Predictions of a model fitted to DFT for known or invented materials (not first-principles results)

Compound  Method  Remark  Result
Pb0.5Ca0.5TiO3/PbSnO3 heterojunction on a (001) NdGaO3 substrate  an ML model of a dielectric-dependent hybrid+SOC  this method failed a lab check  conduction band offset ΔEc (positive if lower in Ca0.5Pb0.5TiO3) 0.2 eV
K0.5Na0.5TaO3/LaAl0.25Sc0.75O3 on GdScO3(001)  an ML model of a dielectric-dependent hybrid+SOC  this method failed a lab check  conduction band offset ΔEc (positive if lower in K0.5Na0.5TaO3) 2.6 eV
LaGaO3/PbTiO3 on LSAT(001)  an ML model of a dielectric-dependent hybrid+SOC  this method failed a lab check  conduction band offset ΔEc (positive if lower in LaGaO3) -2.2 eV
KTaO3/NaTaO3 heterojunction on a (001) KTaO3 substrate  an ML model of a dielectric-dependent hybrid+SOC  this method failed a lab check  conduction band offset ΔEc (positive if lower in KTaO3) 0.3 eV
Ca0.5Pb0.5Zr0.5Sn0.5O3/BaGe0.5Sn0.5O3 heterojunction on a (001) PbHf0.25Sn0.75O3 substrate  an ML model of a dielectric-dependent hybrid+SOC  this method failed a lab check  conduction band offset ΔEc (positive if lower in Ca0.5Pb0.5Zr0.5Sn0.5O3) -3.6 eV
PbZrO3/CaHfO3 heterojunction on a (001) LaInO3 substrate  an ML model of a dielectric-dependent hybrid+SOC  this method failed a lab check  conduction band offset ΔEc (positive if lower in PbZrO3) 2.0 eV
β-AlGa0.75In0.25O3/β-Al1.5In0.25Ga0.25O3 heterojunction on a (−201) β-Al1.5Ga0.5O3 substrate  an ML model of a dielectric-dependent hybrid+SOC  this method failed a lab check  conduction band offset ΔEc (positive if lower in β-AlIn0.25Ga0.75O3) 0.4 eV
Y0.5La0.5ScO3/K0.5Ag0.5Ta0.75Sb0.25O3 heterojunction on a (001) NdScO3 substrate  an ML model of a dielectric-dependent hybrid+SOC  this method failed a lab check  conduction band offset ΔEc (positive if lower in La0.5Y0.5ScO3) -2.4 eV
β-Ga0.5Al1.5O3/β-Ga2O3 heterojunction on a (001) β-Ga2O3 substrate  an ML model of a dielectric-dependent hybrid+SOC  this method failed a lab check  conduction band offset ΔEc (positive if lower in β-Al1.5Ga0.5O3) -1.3 eV
β-Ga2O3/β-In0.5Al1.5O3 heterojunction on a (001) β-AlGaO3 substrate  an ML model of a dielectric-dependent hybrid+SOC  this method failed a lab check  conduction band offset ΔEc (positive if lower in β-Ga2O3) 0.8 eV
β-In0.5Al1.5O3/β-AlGaO3 heterojunction on a (001) β-Al1.5In0.25Ga0.25O3 substrate  an ML model of a dielectric-dependent hybrid+SOC  this method failed a lab check  conduction band offset ΔEc (positive if lower in β-Al1.5In0.5O3) 0.2 eV
β-In0.5Al1.5O3/β-Al0.5In0.25Ga1.25O3 heterojunction on a (010) β-AlIn0.25Ga0.75O3 substrate  an ML model of a dielectric-dependent hybrid+SOC  this method failed a lab check  conduction band offset ΔEc (positive if lower in β-Al1.5In0.5O3) -0.6 eV
LaSc0.5Al0.5O3/PbSnO3 heterojunction on a (001) PrScO3 substrate  an ML model of a dielectric-dependent hybrid+SOC  this method failed a lab check  conduction band offset ΔEc (positive if lower in LaAl0.5Sc0.5O3) -2.6 eV
β-Al0.5In0.25Ga1.25O3/β-Al0.5Ga1.5O3 on β-Al0.75In0.25GaO3(001)  an ML model of a dielectric-dependent hybrid+SOC  this method failed a lab check  conduction band offset ΔEc (positive if lower in β-Al0.5In0.25Ga1.25O3) 0.2 eV
β-Ga0.75Al1.25O3/β-Al0.5In0.25Ga1.25O3 heterojunction on a (010) β-Al0.25In0.25Ga1.5O3 substrate  an ML model of a dielectric-dependent hybrid+SOC  this method failed a lab check  conduction band offset ΔEc (positive if lower in β-Al1.25Ga0.75O3) -1.0 eV
β-Al0.5Ga1.5O3/β-Al1.25In0.5Ga0.25O3 on β-Lu1.25Ga0.75O3(010)  an ML model of a dielectric-dependent hybrid+SOC  this method failed a lab check  conduction band offset ΔEc (positive if lower in β-Al0.5Ga1.5O3) -0.1 eV
SrZrO3/Ba0.5Ca0.5Sn0.75Ti0.25O3 heterojunction on a (001) PbZr0.25Hf0.75O3 substrate  an ML model of a dielectric-dependent hybrid+SOC  this method failed a lab check  conduction band offset ΔEc (positive if lower in SrZrO3) -1.3 eV
β-In0.25Al0.75GaO3/β-AlGaO3 heterojunction on a (001) β-Al0.5In0.25Ga1.25O3 substrate  an ML model of a dielectric-dependent hybrid+SOC  this method failed a lab check  conduction band offset ΔEc (positive if lower in β-Al0.75In0.25GaO3) 0.4 eV
K0.5Na0.5Ta0.5Sb0.5O3/Ba0.5Pb0.5Zr0.75Ti0.25O3 heterojunction on a (001) SrSn0.5Ti0.5O3 substrate  an ML model of a dielectric-dependent hybrid+SOC  this method failed a lab check  conduction band offset ΔEc (positive if lower in K0.5Na0.5Ta0.5Sb0.5O3) -0.4 eV
PbTiO3/BiScO3 heterojunction on a (001) BiScO3 substrate  an ML model of a dielectric-dependent hybrid+SOC  this method failed a lab check  conduction band offset ΔEc (positive if lower in PbTiO3) 0.9 eV
KTaO3/BiY0.5Ga0.5O3 heterojunction on a (001) KSbO3 substrate  an ML model of a dielectric-dependent hybrid+SOC  this method failed a lab check  conduction band offset ΔEc (positive if lower in KTaO3) 0.8 eV
SrSnO3/SrSn0.75Hf0.25O3 heterojunction on a (001) SrTiO3 substrate  an ML model of a dielectric-dependent hybrid+SOC  this method failed a lab check  conduction band offset ΔEc (positive if lower in SrSnO3) 1.0 eV
BiScO3/LaGa0.5Sc0.5O3 on BiScO3(001)  an ML model of a dielectric-dependent hybrid+SOC  this method failed a lab check  conduction band offset ΔEc (positive if lower in BiScO3) 2.1 eV
La0.5Bi0.5Ga0.5In0.5O3/LaScO3 heterojunction on a (001) Ba0.5Sr0.5TiO3 substrate  an ML model of a dielectric-dependent hybrid+SOC  this method failed a lab check  conduction band offset ΔEc (positive if lower in La0.5Bi0.5Ga0.5In0.5O3) 1.5 eV